Estimated by a model fitted to DFT

Within estimated HSE06, Fe in place of one Ga atom next to Re substituting for In in In0.5Ga0.5As, with In and Ga in alternate (001) planes (the real alloy is mostly random) is found to have a neutral complex dissociation energy of 0.56 eV.